Approximate values: calculated results with some random noise added.

Entry for interstitial Cu at the In0.25Ga0.75N/GaN(0001) interface (sheet concentration of 2.85×10¹⁴ atoms/cm²): approximate HSE06 hybrid DFT segregation energy E_seg from the In0.25Ga0.75N interior = 0.0 eV.
Estimated pairing energy (positive if bound) for neutral pair from neutral constituents for an aluminum–tin defect pair (AlHf–SnHf) in m-HfO2 (approximate HSE06 hybrid DFT): 0.03 eV.
This section concerns an aluminum–calcium defect pair (AlZr–CaZr) in monoclinic ZrO2 (remark: the host may rearrange around Al_Zr–Ca_Zr(-1)), whose (-/3-) CTL below the CBM in approximate HSE06 hybrid DFT is about 3.21 eV.
For interstitial Na at the GaP/Si(001) interface (sheet concentration of 0.84×10¹⁴ atoms/cm²), the approximate r2SCAN meta-GGA solute segregation energy ΔE_seg referenced to a bulk-like site in Si is about 0.02 eV.
With the approximate r2SCAN+rVV10 with HSE06 band edges functional, the valence band offset ΔE_v (positive if lower in CdS) for an orthorhombic Sb2Se3(100)/cubic CdS(110) heterostructure works out to 0.98 eV.
The solute partitioning energy from silicon into GaP obtained with approximate HSE06 hybrid DFT for interstitial O at the GaP/Si(001) interface (sheet concentration of 1.69×10¹⁴ atoms/cm²) is about 1.5 eV.
The (+/-) CTL above the VBM obtained with approximate r2SCAN meta-GGA for an arsenic–sulfur defect pair (AsGa–SAs) in zinc-blende GaAs (remark: at or just beyond a band edge in HSE06) is about 1.0 eV.
